Task: estimate the ML-r2SCAN+U+rVV10 result for monoclinic Ag3InCl8 (C2/m).
Answer: calculated density 4.11 g cm⁻³